Estimated by a model fitted to DFT

ML-HSE06 run on m-ZrO2, Te_O-V_Zr pair finished: neutral-state association energy = 5.85 eV
ML-predicted HSE06 run on monoclinic HfO2 [P21/c], interstitial nitrogen beside interstitial copper finished: binding energy (positive if they attract) (Fermi level at the conduction band's bottom) = 0.13 eV
estimated HSE06 hybrid DFT run on hexagonal gallium nitride, Na interstitial defect neighboring a vanadium interstitial defect finished: Eb (positive = bound) for Naᵢ• + vanadiumᵢ••• -> (Naᵢ-vanadiumᵢ)•••• = -1.07 eV
ML-estimated HSE06 run on sapphire (Al2O3), Sb on Al's site next to Si on Al's site finished: binding energy (positive if they attract) (Sb_Al(-2) + Si_Al(+1) → Sb_Al–Si_Al(-1)) = 1.61 eV
ML-estimated HSE06 run on 4H-SiC, complex of the Si vacancy and the Te_Si substitutional defect at nearest-neighbour separation finished: fixed-charge binding energy for Te_Si(+1) + v_Si(-1) → Te_Si–v_Si(0) = 2.47 eV
ML-estimated HSE06 run on silicon, extra, interstitial C atom next to a Li interstitial finished: binding energy in the neutral charge state = 1.34 eV
ML-estimated HSE06 run on β-Ga2O3, Ca_Ga-V_O complex finished: association energy for Ca_Ga(-1) + v_O(0) → Ca_Ga–v_O(-1) = 0.31 eV